formula & functional & interface energy [J/m²] \\
\hline
Hf3Si2 on top of SiGe (110) & ML-r2SCAN meta-GGA & 1.1 \\
WC on SiGe(110) & ML-r2SCAN meta-GGA & 2.4 \\
TaB2 on top of Ga2AsSb (001) & ML-r2SCAN meta-GGA & 1.3 \\
NiP on top of Si (111) & ML-r2SCAN meta-GGA & 0.9 \\
MgAu on top of Ge (001) & ML-r2SCAN meta-GGA & 0.8 \\
CaMg2 on top of 6H-SiC (000-1) & ML-r2SCAN meta-GGA & 1.2 \\
NbPtSi on top of InAlAs2 (110) & ML-r2SCAN meta-GGA & 1.2 \\
GdSi2 on top of ZnO (0001) & ML-r2SCAN meta-GGA & -3.6 \\
ScAu on top of ZnS (001) & ML-r2SCAN meta-GGA & -0.8 \\
PdGa5 on top of Ga2AsSb (001) & ML-r2SCAN meta-GGA & 0.5 \\
ZrGa2 on top of CdZnTe2 (110) & ML-r2SCAN meta-GGA & 0.8 \\
MnNi3 on top of ZnO (0001) & ML-r2SCAN meta-GGA & 2.3 \\
Ni2In3 on top of GaN (000-1) & ML-r2SCAN meta-GGA & 1.6 \\
Ti2Cu3 on top of 3C-SiC (110) & ML-r2SCAN meta-GGA & 1.1 \\
MgRh on top of AlN (0001) & ML-r2SCAN meta-GGA & 2.0 \\
VP4 on top of BeTe (110) & ML-r2SCAN meta-GGA & 1.2 \\